Learned estimates of DFT results.

With ML-r2SCAN+rVV10, we obtain for an orthorhombic Ca2SnO4(010)/wurtz-kesterite Ag2ZnSiS4(010) junction (remark: this method failed a lab check) an interface separation energy of 1.09 J/m².

With ML-r2SCAN+rVV10, we obtain for an orthorhombic Zr2Se(100)/cubic GaP(110) junction (remark: this method failed a lab check) an interface separation energy of 1.77 J/m².

With ML-r2SCAN+rVV10, we obtain for a cubic HfRu(110)/trigonal SiO2(01-11) junction (remark: this method failed a lab check) an interface separation energy of 2.37 J/m².

Calculations on a cubic PbTe(110)/cubic GaAs(111)A junction, coincidence cell 2 with ML-r2SCAN+rVV10 (remark: this method failed a lab check) yield an interface separation energy of 0.66 J/m².

With ML-r2SCAN+rVV10, we obtain for Pmn21 Cu3AsS4(010) on I-42d CuAlS2(110), fit 2 (remark: this method failed a lab check) an interface separation energy of 0.72 J/m².

With ML-r2SCAN+rVV10, we obtain for a tetragonal Sn(100)/α-CdP2(100) junction (remark: this method failed a lab check) an interface separation energy of 0.67 J/m².

Calculations on P4/mmm MnGa(001) on P42/mnm TaO2(100) with ML-r2SCAN+rVV10 (remark: this method failed a lab check) yield an interface separation energy of 2.01 J/m².

With ML-r2SCAN+rVV10, we obtain for an orthorhombic Sr3GeO(100)/cubic BaSnO3(110) junction (remark: this method failed a lab check) an interface separation energy of 1.73 J/m².